Learned estimates of DFT results.

- single-layer SnSe in contact with PdBi2: ML-r2SCAN+rVV10 Wad (unrelaxed) 0.46 J m⁻²
- single-layer ZrSe3 in contact with Sb (0001): ML-r2SCAN+rVV10 Wad (unrelaxed) 0.36 J m⁻²